Estimates for ideal, clean interfaces

formula  functional  remark  work of separation [J m-2]
hexagonal Mo2GaC(0001)/A15 Nb3Au(100) stack  estimated r2SCAN+rVV10  -  5.1
cubic LaMg(110)/cubic ScPtSb(110) stack  estimated r2SCAN+rVV10  this method failed a lab check: work of separation  2.06
tetragonal NbAs(103)/tetragonal FeNi(100) stack  estimated r2SCAN+rVV10  -  2.86
R3c BiFeO3(11-20) on Fm-3m Li3Sb(110)  estimated r2SCAN+rVV10  -  1.76